Machine-learning estimates for known or invented materials (not simulated directly).

ML-r2SCAN predicts that the interface between PtIn2 and InAs (001) has an interface energy E_int of 0.90 J/m².

ML-r2SCAN predicts that the interface between NbPt2 and Si (111) has an interface energy E_int of -0.13 J/m².

ML-r2SCAN gives the interface between NbSi2 and InAlP2 (110) an interface energy E_int of 1.47 J/m².

ML-r2SCAN gives the interface between ScGa and CdZnTe2 (110) an interface energy E_int of -0.13 J/m².